Approximate values from a learned model for possibly hypothetical materials (not calculations)

We ran ML-DFT-r2SCAN on Mn4Fe3Sn8S5O10 in P1 and found that its E_form is -1.17 eV/atom.